Estimates for ideal, clean interfaces

Task: estimate the ML-predicted r2SCAN+rVV10 result for Ni₃S₂(101̄1) on a RhTe(101̄1) substrate.
Answer: work of separation 1.49 J m-2

Q: What does ML-predicted r2SCAN+rVV10 give for RbI(110) on a monoclinic Al₂O₃(100) substrate?
A: The work of separation is 0.25 J m-2.

Task: estimate the ML-predicted r2SCAN+rVV10 result for Ag₂GeS₃(100) on a CaAgAs(101̄0) substrate.
Answer: work of separation 1.03 J m-2

Task: estimate the ML-predicted r2SCAN+rVV10 result for Fm-3m Ir2P(110) on Cmce CoGe2(201).
Answer: work of separation 3.2 J m-2

Task: estimate the ML-predicted r2SCAN+rVV10 result for NbSe₂(0001) on a SrSe(100) substrate (remark: this method failed a lab check: work of separation).
Answer: work of separation 0.45 J m-2

Task: estimate the ML-predicted r2SCAN+rVV10 result for C2/m BiSe2(100) on F-43m LiAlSi(110).
Answer: work of separation 1.44 J m-2

Task: estimate the ML-predicted r2SCAN+rVV10 result for the interface between Al(111) and YVO₄(110) (remark: this method failed a lab check: a work of adhesion's change between two substrates).
Answer: work of separation 0.81 J m-2

Q: What does ML-predicted r2SCAN+rVV10 give for HfIr₃(100) on a Cs₂TeBr₆(100) substrate (remark: this method failed a lab check: work of separation)?
A: The work of separation is 0.53 J m-2.

Q: What does ML-predicted r2SCAN+rVV10 give for GaO₂H(100) on a Rb₂CaH₄(001) substrate?
A: The work of separation is 0.33 J m-2.

Q: What does ML-predicted r2SCAN+rVV10 give for AuSn(0001) on a Zr₅Al₃C(0001) substrate?
A: The work of separation is 3.21 J m-2.

Q: What does ML-predicted r2SCAN+rVV10 give for Fm-3m SrSe(100) on C2/c LaNbO4(22-1)?
A: The work of separation is 0.73 J m-2.

Q: What does ML-predicted r2SCAN+rVV10 give for Pm-3m VTc(110) on Fm-3m Au(111)?
A: The work of separation is 3.42 J m-2.

Q: What does ML-predicted r2SCAN+rVV10 give for MoB₂(101̄4) on a TlSbTe₂(0001) substrate (remark: this method failed a lab check: work of separation)?
A: The work of separation is 0.83 J m-2.

Task: estimate the ML-predicted r2SCAN+rVV10 result for Ta₂C(0001) on a CaMoO₄(101) substrate (remark: this method failed a lab check: work of separation).
Answer: work of separation 1.36 J m-2

Q: What does ML-predicted r2SCAN+rVV10 give for Cs₂O(0001) on a SrCl₂(111) substrate?
A: The work of separation is 0.19 J m-2.

Q: What does ML-predicted r2SCAN+rVV10 give for Hf(0001) on a SiC(110) (F4̄3m) substrate (remark: this method failed a lab check: work of separation)?
A: The work of separation is 4.69 J m-2.

Q: What does ML-predicted r2SCAN+rVV10 give for P4/mbm Hf3Si2(100) on Pnnm RuP2(010) (remark: this method failed a lab check: work of separation)?
A: The work of separation is 3.05 J m-2.

Q: What does ML-predicted r2SCAN+rVV10 give for IrSi(101) on a Ta₂C(0001) substrate?
A: The work of separation is 4.93 J m-2.

Q: What does ML-predicted r2SCAN+rVV10 give for IrGe(001) on a trigonal Pr₂O₃(011̄1) substrate (remark: this method failed a lab check: work of separation)?
A: The work of separation is 1.45 J m-2.

Q: What does ML-predicted r2SCAN+rVV10 give for NbAs₂(001) on a ZrN(100) substrate?
A: The work of separation is 2.35 J m-2.

Task: estimate the ML-predicted r2SCAN+rVV10 result for Pnma MoGe2(101) on P63/mmc Ru(10-10).
Answer: work of separation 4.07 J m-2

Task: estimate the ML-predicted r2SCAN+rVV10 result for KErS₂(101̄1) on a MgI₂(0001) substrate.
Answer: work of separation 0.17 J m-2

Q: What does ML-predicted r2SCAN+rVV10 give for Y₅Si₃(0001) on a TiSi₂(001) (Fddd) substrate?
A: The work of separation is 2.44 J m-2.

Task: estimate the ML-predicted r2SCAN+rVV10 result for Fm-3m TiN(100) on Ibam Ti6Ge5(110).
Answer: work of separation 1.81 J m-2